rhombohedral Cs3K7BaSb4(11-20) surface (R3m, no. 160) by ML-r2SCAN -> H2O adsorption energy (r2SCAN) -0.74 eV
cubic Mg3Ru(1 1 1) surface (Pm-3m, no. 221) by an ML model of the study of adsorption in HSE06+D4 (starting from r²SCAN's structures) -> HSE06+D4 adsorption energy of hydrogen -0.94 eV
orthorhombic MnFeIr14(1 1 1) surface (Cmmm, no. 65) by ML-r2SCAN -> H2O adsorption energy (r2SCAN) -0.73 eV
Mg8Ir2Pt (Immm), (100) surface by ML-r2SCAN -> DFT-r2SCAN adsorption energy of atomic sulfur -2.32 eV
GdIn2Sn (P4/mmm), (001) surface by ML-r2SCAN -> DFT-r2SCAN adsorption energy of atomic sulfur -1.84 eV
cubic Sr21La3C14N2(1 1 1) surface (I2_13, no. 199) by an ML model of the study of adsorption in HSE06 (starting from r²SCAN's structures) -> adsorption energy E_ads of O at the HSE06 level -2.19 eV
Gd2Pt2In (P4/mbm), (201) surface by an ML model of the study of adsorption in HSE06 (starting from r²SCAN's structures) -> adsorption energy E_ads of S at the HSE06 level -2.14 eV
rhombohedral ZrMg2Ni9(01-18) surface (R-3m, no. 166) by ML-RPBE -> DFT-RPBE CH3 adsorption energy 0.32 eV
hexagonal ScZr3O2(10-10) surface (P6_3/mmc, no. 194) by ML-RPBE -> DFT-RPBE CO adsorption energy -2.61 eV
orthorhombic CaLa8Zn2Cr5Ag(1 1 0) surface (Cmcm, no. 63) by ML-RPBE -> RPBE-calculated chlorine adsorption energy ΔE_Cl* -2.66 eV
Mg2Zn2In (P4/mbm), (310) surface by ML-r2SCAN -> NH3 adsorption energy (r2SCAN) -0.76 eV
tetragonal Cr5As4(1 1 0) surface (I4/m, no. 87) by an ML model of the study of adsorption in HSE06+D4 (starting from r²SCAN's structures) -> HSE06+D4 adsorption energy of hydrogen 0.10 eV
tetragonal ZrNiGa5(1 1 2) surface (P4/mmm, no. 123) by ML-BEEF-vdW, on RPBE's structures -> E_ads(O) from BEEF-vdW -0.52 eV
monoclinic Ge2O3(TeO3) (Cm, no. 8), (0 0 1) face by ML-RPBE -> DFT-RPBE OH adsorption energy 1.80 eV
PdZr7Au14 (P3), (0001) surface by ML-r2SCAN -> DFT-r2SCAN adsorption energy of atomic fluorine -0.90 eV
tetragonal CoNiPt4(3 1 0) surface (P4/mmm, no. 123) by ML-r2SCAN -> DFT-r2SCAN adsorption energy of atomic carbon 2.19 eV
triclinic C9H8ClNO3(3 1 2) surface (P-1, no. 2) by an ML model of the study of adsorption in HSE06+D4 (starting from r²SCAN+rVV10's structures) -> CO adsorption energy (HSE06+D4) -0.21 eV
rhombohedral MnCo2Ga4(10-11) surface (R-3m, no. 166) by ML-RPBE -> RPBE-calculated hydrogen adsorption energy ΔE_H* -0.32 eV
hexagonal Hf4C2AsSe(30-31) surface (P-6m2, no. 187) by ML-RPBE -> RPBE-calculated nitrogen adsorption energy ΔE_N* -1.18 eV
rhombohedral ScInHfS5(11-20) surface (R3m, no. 160) by an ML model of the study of adsorption in HSE06+D4 (starting from r²SCAN's structures) -> HSE06+D4 adsorption energy of sulfur -0.22 eV
Pb7InTe8 (Fm-3m), (311) surface by an ML model of the study of adsorption in HSE06+D4 (starting from r²SCAN's structures) -> CO adsorption energy (HSE06+D4) -0.27 eV
orthorhombic W5ReIn12(0 1 0) surface (Cmmm, no. 65) by an ML model of the study of adsorption in HSE06+D4 (starting from r²SCAN's structures) -> HSE06+D4 adsorption energy of hydrogen -0.25 eV
Ba2Pt2Cd (P4/mbm), (201) surface by ML-RPBE -> DFT-RPBE CO adsorption energy -1.06 eV
cubic ZrAl3(1 1 1) surface (Pm-3m, no. 221) by ML-RPBE -> DFT-RPBE OH adsorption energy -0.81 eV